- Sc2InO [Cmcm, orthorhombic]: ML-r2SCAN free-carrier plasma frequency 2.99 eV